Surrogate-model predictions

According to ML-estimated r²SCAN+rVV10, ErMg (110) on top of ferroelectric orthorhombic HfO2 (110) (remark: this method failed a lab check: work of separation) has a work of separation W_sep of 2.7 J/m2.

At the ML-estimated r²SCAN+rVV10 level, Ir(001) on HfSi2(111) (C49 structure) (remark: this method has passed no lab check, and failed one on pairs that react) shows a work of separation W_sep of 5.3 J/m2.

According to ML-estimated r²SCAN+rVV10, P2/c ScNbO4(110) on Cmc21 Cs2S3(010) has a work of separation W_sep of 0.4 J/m2.

At the ML-estimated r²SCAN+rVV10 level, CuInO2 (01-12) on top of AgAlS2 (110) shows a work of separation W_sep of 0.9 J/m2.

According to ML-estimated r²SCAN+rVV10, YIr2 (110) on top of Ba2TiO4 (10-1) (remark: this method failed a lab check: work of separation) has a work of separation W_sep of 1.5 J/m2.

At the ML-estimated r²SCAN+rVV10 level, the interface between NiAl (110) and Si-terminated Mo5Si3 (110) (W5Si3 type) (remark: this method has passed no lab check, and failed one on pairs that react) shows a work of separation W_sep of 2.8 J/m2.

At the ML-estimated r²SCAN+rVV10 level, LiO (10-12) on top of YNiSb (110) shows a work of separation W_sep of 3.8 J/m2.

At the ML-estimated r²SCAN+rVV10 level, WS2 (0001) on top of Na2O (111) shows a work of separation W_sep of 0.3 J/m2.